Estimated by a model fitted to DFT

Within ML-predicted r²SCAN+rVV10, Pbam PbZrO3(100) on P4/nmm AgLaOS(102) is found to have an ideal work of separation of 1.35 J/m².
I4/mcm Hf2Ge(211) on R-3m PtCoO2(01-12) was studied in ML-predicted r²SCAN+rVV10, where its ideal work of separation equals 3.48 J/m².
Within ML-predicted r²SCAN+rVV10, Ru(0001) in contact with PtSi(011) (MnP structure) (remark: this method has passed no lab check, and failed one on pairs that react) is found to have an ideal work of separation of 3.82 J/m².
D0a Cu₃Al(001) on top of orthorhombic AlInN₂(110) [wurtzite (10-10)] was studied in ML-predicted r²SCAN+rVV10 (remark: this method failed a lab check: work of separation), where its ideal work of separation equals 1.93 J/m².
Within ML-predicted r²SCAN+rVV10, trigonal Se(10-10) on top of hexagonal Na₃P(0001) is found to have an ideal work of separation of 1.11 J/m².
Within ML-predicted r²SCAN+rVV10, cubic perovskite RbGeI₃(110) on top of cubic AgBr(100) is found to have an ideal work of separation of 0.26 J/m².
Within ML-predicted r²SCAN+rVV10, SiC(100) [F-43m] on top of cubic BN(110) is found to have an ideal work of separation of 2.19 J/m².
Within ML-predicted r²SCAN+rVV10, tetragonal TiAl₃(001) on top of hexagonal SrCuAs(10-10) (remark: this method failed a lab check: work of separation) is found to have an ideal work of separation of 1.7 J/m².
Within ML-predicted r²SCAN+rVV10, rhombohedral MgCN₂(01-12) on top of orthorhombic CdP₂(010) is found to have an ideal work of separation of 0.35 J/m².
cubic TiW(100) [bcc (100)] on top of tetragonal PdHg(101) was studied in ML-predicted r²SCAN+rVV10, where its ideal work of separation equals 3.31 J/m².
Within ML-predicted r²SCAN+rVV10, tetragonal Nb₄N₅(100) on top of tetragonal CrO₂(100) is found to have an ideal work of separation of 2.42 J/m².
cubic YP(100) on top of cubic Ar(110) was studied in ML-predicted r²SCAN+rVV10 (remark: this method failed a lab check: work of separation), where its ideal work of separation equals 0.13 J/m².
monoclinic NbSb₂(10-1) on top of hexagonal La₁₀Si₈O₃(10-10) was studied in ML-predicted r²SCAN+rVV10, where its ideal work of separation equals 1.72 J/m².
Within ML-predicted r²SCAN+rVV10, α-Ta(100) on top of orthorhombic ZrGe₂(021) is found to have an ideal work of separation of 3.79 J/m².
Within ML-predicted r²SCAN+rVV10, Pm-3m YPd3(111) on P-62m Pd2Si(0001) is found to have an ideal work of separation of 3.03 J/m².
tetragonal CoPt(101) on top of face-centered cubic Pb(111) was studied in ML-predicted r²SCAN+rVV10, where its ideal work of separation equals 2.29 J/m².
hexagonal Co(10-10) on top of hexagonal Ru(0001) was studied in ML-predicted r²SCAN+rVV10, where its ideal work of separation equals 4.41 J/m².
tetragonal TaP(001) on top of cubic TmAu(100) was studied in ML-predicted r²SCAN+rVV10, where its ideal work of separation equals 3.76 J/m².
Within ML-predicted r²SCAN+rVV10, rhombohedral KErS₂(0001) on top of rhombohedral CdCl₂(0001) is found to have an ideal work of separation of 0.26 J/m².
Within ML-predicted r²SCAN+rVV10, cubic ScAl₃(111) on top of cubic CsCl(110) (remark: this method failed a lab check: work of separation) is found to have an ideal work of separation of 0.38 J/m².
Within ML-predicted r²SCAN+rVV10, Fm-3m TiC(100) on Im-3m Nb(110) is found to have an ideal work of separation of 3.88 J/m².
Within ML-predicted r²SCAN+rVV10, Al(111) in contact with Li₂CO₃(001) (zabuyelite structure) (remark: this method failed a lab check: a work of adhesion's change between two substrates) is found to have an ideal work of separation of 0.34 J/m².
Within ML-predicted r²SCAN+rVV10, R-3c InF3(0001) on P3121 AlPO4(0001) is found to have an ideal work of separation of 2.27 J/m².
P-3m1 Mg3Sb2(10-11) on P-421m BaS3(100) was studied in ML-predicted r²SCAN+rVV10, where its ideal work of separation equals 0.6 J/m².
hexagonal Mg(0001) on top of orthorhombic BiVO₄(010) was studied in ML-predicted r²SCAN+rVV10 (remark: this method failed a lab check: work of separation), where its ideal work of separation equals 1.4 J/m².
Within ML-predicted r²SCAN+rVV10, tetragonal Ta₃B₂(100) on top of NaCl-type InTe(111) is found to have an ideal work of separation of 2.15 J/m².
cubic La(111) on top of CsCl-type TbMg(110) was studied in ML-predicted r²SCAN+rVV10, where its ideal work of separation equals 1.5 J/m².
Pm-3m TmAu(100) on I4/mcm Fe2B(001) was studied in ML-predicted r²SCAN+rVV10, where its ideal work of separation equals 4.19 J/m².
cubic YPt₃(110) on top of B3 BeTe(100) was studied in ML-predicted r²SCAN+rVV10 (remark: this method failed a lab check: work of separation), where its ideal work of separation equals 2.56 J/m².
orthorhombic ScSi(010) on top of rhombohedral RbLuSe₂(10-14) was studied in ML-predicted r²SCAN+rVV10 (remark: this method failed a lab check: work of separation), where its ideal work of separation equals 0.95 J/m².
Within ML-predicted r²SCAN+rVV10, monoclinic TaSb₂(10-1) on top of hexagonal Cd(10-10) is found to have an ideal work of separation of 0.96 J/m².
RuAl(110) in contact with Si₃N₄(0001) (β-silicon nitride structure) was studied in ML-predicted r²SCAN+rVV10 (remark: this method failed its lab check), where its ideal work of separation equals 2.54 J/m².